Y$_{2}$C$_{2}$O$_{7}$ (Fddd, orthorhombic) by ML-DFT-r2SCAN => elastic tensor component C$_{44}$ 49.0 GPa
lanthanum yttrium oxide (LaYO$_{3}$) (C2/c, monoclinic) by ML-DFT-r2SCAN => elastic tensor component C$_{44}$ 56.3 GPa
Fe7Si (P4/mnc) by ML-DFT-r2SCAN => elastic tensor component C$_{44}$ 108.8 GPa
Ca6LaNbH8N6 (Pmn21) by ML-DFT-r2SCAN => elastic tensor component C$_{44}$ 32.3 GPa
Zr$_{3}$Ti$_{3}$SnGe$_{2}$ (I4/mmm, tetragonal) by ML-DFT-r2SCAN => elastic tensor component C$_{44}$ 75.9 GPa
Cd$_{2}$Ga$_{2}$S$_{5}$ (R3m, rhombohedral) by ML-r2SCAN+rVV10 => elastic tensor component C$_{44}$ 12.3 GPa
mercury chromium sulfide (HgCr$_{2}$S$_{4}$) (Fd$\bar{3}$m, cubic) by ML-DFT-r2SCAN => elastic tensor component C$_{44}$ 42.8 GPa
Y$_{2}$Mo$_{2}$N$_{2}$C (C2/m, monoclinic) by ML-DFT-r2SCAN => elastic tensor component C$_{44}$ 110.4 GPa
La$_{2}$Pt$_{6}$Ge (P2$_{1}$2$_{1}$2, orthorhombic) by ML-DFT-r2SCAN => elastic tensor component C$_{44}$ 38.5 GPa
TiAgAu$_{4}$ (I4/mcm, tetragonal) by ML-DFT-r2SCAN => elastic tensor component C$_{44}$ 42.3 GPa
MgPb$_{3}$O (Cmcm, orthorhombic) by ML-DFT-r2SCAN => elastic tensor component C$_{44}$ 10.0 GPa
PtRh$_{3}$Al$_{2}$ (R$\bar{3}$, rhombohedral) by ML-DFT-r2SCAN => elastic tensor component C$_{44}$ 97.4 GPa
La$_{3}$BiS$_{6}$ (R$\bar{3}$, rhombohedral) by ML-r2SCAN+rVV10 => elastic tensor component C$_{44}$ 20.3 GPa
Y$_{2}$Pd$_{3}$Ti (R3m, rhombohedral) by ML-DFT-r2SCAN => elastic tensor component C$_{44}$ 29.4 GPa
Ga8Sn2Sb4SeO (I-42m) by ML-r2SCAN+rVV10 => elastic tensor component C$_{44}$ 34.8 GPa
SiB$_{4}$Mo$_{2}$Pd (Pm, monoclinic) by ML-DFT-r2SCAN => elastic tensor component C$_{44}$ 146.6 GPa